Neural-network predictions for known or invented materials.

- Dy2OsSi6 (Pbam): ML-DFT-r2SCAN (remark: 4f levels left out) predicted energy band gap 0.00 eV